A fitted model's guesses for real and hypothetical materials:

NPaS in Pnma | ML-DFT (r2SCAN) | E_f: -2.0 eV/atom